Machine-learning estimates, not calculations

The first-neighbour pair formed by interstitial Fe and a single F atom replacing N in cubic BN was studied in estimated HSE06, where its charge-conserving binding energy for F_N(+2) + Fe_i(+2) → F_N–Fe_i(+4) equals -2.72 eV. Within ML-HSE06, Be on Y's site next to Hf on Y's site in cubic Y2O3 in Ia-3 is found to have an energy released by the reaction Be_Y(-1) + Hf_Y(0) → Be_Y–Hf_Y(-1) of 0.44 eV.